Learned estimates of DFT results (not simulated directly).

graphite/single-layer SnO by ML-r2SCAN+rVV10 => unrelaxed work of separation 0.22 J/m²
Be4AlGa3AgRu (P21/m) by ML-DFT (r2SCAN) => shear modulus 68 GPa
melt-quenched amorphous SiBON (30.7 at.% Si, 10.2 at.% B, 23.6 at.% O and 35.4 at.% N) by ML-r2SCAN+rVV10 (remark: a learned potential made the glass) => density 2.61 g/cm³
MgZr3P4 (Pm-3m) by ML-DFT (r2SCAN) => estimated band gap 0.00 eV
ScVB2 (Pmmm), (103) surface plane by ML-DFT (r2SCAN) => work function 3.87 eV
Hf6ZnGaN2 (P4/mmm) by ML-r2SCAN+rVV10, from the Fermi surface => mean plasma frequency 3.33 eV
CuSn7S16 (Immm), (011) surface plane by ML-DFT (r2SCAN) => ionization energy 6.15 eV
CsSnBi (C2221) by ML-DFT (r2SCAN) => mean lattice thermal conductivity with one isotope of each element at 300 K by the Boltzmann equation in r2SCAN 0.242 W/(m K)
HgSr3Te4 (P-43m), tellurium-on-mercury antisite, defect formation energy minimized over growth conditions by ML-r2SCAN with HSE06 band edges (remark: further charges may be stable) => formation energy with Fermi level in mid gap 1.46 eV
Zn0.6875Mg0.3125Se/In0.5625Ga0.4375P interface, coherently strained to (110)-oriented Ge by ML-HSE06 with spin–orbit coupling (remark: this method failed a lab check) => hole barrier from the first layer into the second -0.71 eV
Sc5OZn3 (P63/mcm) by ML-DFT (r2SCAN) => bulk modulus 89 GPa
amorphous Mg83Nb7Zr10 by ML-DFT (r2SCAN) (remark: a learned potential made the glass) => density 2.70 g/cm³
Mg2TiSn2O8 (C2/m) by ML-DFT (r2SCAN) (remark: without LO-TO splitting) => top optical phonon 693 cm-1
PtBi contact to BAs(110) by ML-r2SCAN with HSE06 band edges (remark: this method failed a lab check) => electron barrier 1.51 eV
wurtz-stannite AgCd2GaS4, silicon substitutional on gallium by ML-hybrid DFT (HSE06) (remark: further charges may be stable) => transition level above valence band (+1/0) 2.22 eV
a-SiO2–PtCo interface by ML-DFT (r2SCAN) (remark: a learned potential made the glass; this method failed a lab check) => effective work function 4.80 eV
melt-quenched amorphous Se-S-Ge (22 at.% S and 13 at.% Ge, balance Se) by ML-r2SCAN+rVV10 (remark: a learned potential made the glass) => formation energy -0.03 eV/atom
RaCsSeF (P4/nmm), (102) surface plane, from the bulk band edges by ML-hybrid DFT (HSE06) => ionization energy 4.18 eV
melt-quenched amorphous hafnium zirconium lanthanum oxide (Hf0.78Zr0.14La0.08O1.96) by ML-r2SCAN+rVV10 (remark: a learned potential made the glass) => formation energy -3.74 eV/atom
SnGe2Te3S3 (P21/c), tellurium vacancy migration, ion charge: 2, path: the easiest by ML-r2SCAN+rVV10 on a learned potential's paths => migration barrier 0.78 eV
CeMoO5 (C2/c), (10-1) surface plane by ML-DFT (r2SCAN) => surface energy 0.38 J/m2
YSe on InGaP2(001) by ML-DFT (r2SCAN) => interface energy -0.22 J/m²
NaTa0.25Nb0.75O3/KNbO3 interface, coherently strained to (001)-oriented SrTiO3 by an ML model of a dielectric-dependent hybrid with spin–orbit coupling (remark: this method failed a lab check) => electron barrier from the first layer into the second -0.50 eV
a-Al2O3–largely disordered CaTi interface, interfacial oxygen 4.5 nm⁻² by ML-DFT (r2SCAN) (remark: a learned potential made the glass; this method failed a lab check) => effective work function 3.16 eV
a-SiO2–crystalline Nb3Ta interface by ML-DFT (r2SCAN) (remark: a learned potential made the glass; this method failed a lab check) => effective work function 3.97 eV
NiAu8Sn2 (C2/m) by ML-hybrid DFT (HSE06) => estimated band gap 0.00 eV
a-Sr-Cu-Al (35 at.% Cu and 21 at.% Al, balance Sr) by ML-DFT (r2SCAN) (remark: a learned potential made the glass) => formation energy -0.09 eV/atom
amorphous Si80Ni20 oxynitride with 66% N by ML-r2SCAN+rVV10 (remark: a learned potential made the glass) => Young's modulus 179 GPa
amorphous Hf41B38Zr21 oxynitride with 16% N by ML-DFT (r2SCAN) (remark: a learned potential made the glass) => static dielectric constant 15.5
In0.75Ga0.25As0.5625P0.4375/In0.0625Al0.5Ga0.4375Sb interface, coherently strained to (001)-oriented InAs by ML-HSE06 with spin–orbit coupling (remark: this method failed a lab check) => hole barrier from the first layer into the second -0.46 eV
Fr2Li2CuH5 (I4mm) by ML-DFT (r2SCAN) => hole mass 1.46 m_e
La3Se4 contact to Si(001) by ML-r2SCAN with HSE06 band edges (remark: this method failed a lab check) => electron barrier 0.18 eV